Estimates for ideal, clean interfaces

[ML-predicted r²SCAN+rVV10] CoGa(110)/CuAl2(211) junction: W_sep = 3.2 J/m²